Within ML-r2SCAN+rVV10, C10H10Br4FeN2 [C2/c] (remark: without LO-TO splitting) is found to have a highest-frequency Γ mode without LO–TO splitting of 3403 1/cm.
Within ML-r2SCAN+U, Mn8Bi2As3O26 [P4/m] (remark: without LO-TO splitting) is found to have a highest-frequency Γ mode without LO–TO splitting of 821 1/cm.
LaAl2AmO6 [C2/m] was studied in ML-r2SCAN (remark: without LO-TO splitting), where its highest-frequency Γ mode without LO–TO splitting equals 747 1/cm.
Ca(IO3)F [P212121] was studied in ML-HSE06 (remark: without LO-TO splitting), where its highest-frequency Γ mode without LO–TO splitting equals 834 1/cm.
Within ML-r2SCAN+rVV10, Be3ZnNiO5 [Pca21] (remark: without LO-TO splitting) is found to have a highest-frequency Γ mode without LO–TO splitting of 863 1/cm.
Within ML-r2SCAN+rVV10, FrYSi3P3Se5 [R3m] (remark: without LO-TO splitting) is found to have a highest-frequency Γ mode without LO–TO splitting of 553 1/cm.
Ca4ZnSi6Pt9 [C2] was studied in ML-r2SCAN (remark: without LO-TO splitting), where its highest-frequency Γ mode without LO–TO splitting equals 429 1/cm.
Within ML-r2SCANh, KCaGeO3(OH) [P21] (remark: without LO-TO splitting) is found to have a highest-frequency Γ mode without LO–TO splitting of 2899 1/cm.
Mg2Mn5SnB4O16 [P1] was studied in ML-r2SCAN+U (remark: without LO-TO splitting), where its highest-frequency Γ mode without LO–TO splitting equals 1286 1/cm.
Within ML-r2SCAN, K2Cu2ThO4 [C2/m] (remark: without LO-TO splitting) is found to have a highest-frequency Γ mode without LO–TO splitting of 692 1/cm.
Within ML-r2SCAN, K2Rb2BaGd2I12 [P2] (remark: without LO-TO splitting) is found to have a highest-frequency Γ mode without LO–TO splitting of 157 1/cm.
Cs6Rb3Ta2Sn4O15 [Cmc21] was studied in ML-r2SCAN (remark: without LO-TO splitting), where its highest-frequency Γ mode without LO–TO splitting equals 864 1/cm.
Within ML-r2SCAN+rVV10, KRh [P212121] (remark: without LO-TO splitting) is found to have a highest-frequency Γ mode without LO–TO splitting of 259 1/cm.
Within ML-r2SCAN, AlTi2O5 [P1] (remark: without LO-TO splitting) is found to have a highest-frequency Γ mode without LO–TO splitting of 790 1/cm.
Within ML-r2SCAN, Ca2HfO4 [P-62m] (remark: without LO-TO splitting) is found to have a highest-frequency Γ mode without LO–TO splitting of 724 1/cm.
Within ML-PBE0, Sr2Ca14SiSn8Ge7O48 [C2/m] (remark: without LO-TO splitting) is found to have a highest-frequency Γ mode without LO–TO splitting of 827 1/cm.
CsTlBr3Cl2 [Ima2] was studied in ML-HSEsol (remark: without LO-TO splitting), where its highest-frequency Γ mode without LO–TO splitting equals 298 1/cm.
Within ML-r2SCAN, LiNbO3 (lithium niobate) [R3c] (remark: without LO-TO splitting) is found to have a highest-frequency Γ mode without LO–TO splitting of 893 1/cm.
ordered LaZr0.5Ti0.5NO2 [C2221] was studied in ML-r2SCAN (remark: without LO-TO splitting), where its highest-frequency Γ mode without LO–TO splitting equals 837 1/cm.
NaTlNiF6 [Fm-3m] was studied in ML-r2SCAN+U (remark: without LO-TO splitting), where its highest-frequency Γ mode without LO–TO splitting equals 497 1/cm.
Within ML-r2SCAN, Ho2CdTe4 [Fdd2] (remark: without LO-TO splitting) is found to have a highest-frequency Γ mode without LO–TO splitting of 167 1/cm.
Within ML-r2SCAN+U, cubic potassium hexafluoromanganate(IV) (remark: without LO-TO splitting) is found to have a highest-frequency Γ mode without LO–TO splitting of 642 1/cm.
C14H12N2O3S [P-1] was studied in ML-HSE06 (remark: without LO-TO splitting), where its highest-frequency Γ mode without LO–TO splitting equals 3216 1/cm.
Within ML-r2SCAN, Mg4Ag3 [I4/mmm] (remark: without LO-TO splitting) is found to have a highest-frequency Γ mode without LO–TO splitting of 275 1/cm.
Ba2ScNbO6 [R3] was studied in ML-r2SCAN (remark: without LO-TO splitting), where its highest-frequency Γ mode without LO–TO splitting equals 788 1/cm.
Within ML-r2SCAN+rVV10, Ga5GeSb3Te [P1] (remark: without LO-TO splitting) is found to have a highest-frequency Γ mode without LO–TO splitting of 263 1/cm.
Bi2NiO5 [I4/mmm] was studied in ML-r2SCAN+U (remark: without LO-TO splitting), where its highest-frequency Γ mode without LO–TO splitting equals 569 1/cm.
Within ML-r2SCAN+rVV10, ZnInAlS2Se2 [P1] (remark: without LO-TO splitting) is found to have a highest-frequency Γ mode without LO–TO splitting of 428 1/cm.
Ti2N2S [I222] was studied in ML-r2SCAN (remark: without LO-TO splitting), where its highest-frequency Γ mode without LO–TO splitting equals 696 1/cm.
Within ML-r2SCAN, Ag2Nb4O11 [R3c] (remark: without LO-TO splitting) is found to have a highest-frequency Γ mode without LO–TO splitting of 917 1/cm.
Ag5(PO4)Se [R-3m] was studied in ML-r2SCAN (remark: without LO-TO splitting), where its highest-frequency Γ mode without LO–TO splitting equals 999 1/cm.
Within ML-r2SCAN+U, SrHgTc2O8 [P-3m1] (remark: without LO-TO splitting) is found to have a highest-frequency Γ mode without LO–TO splitting of 994 1/cm.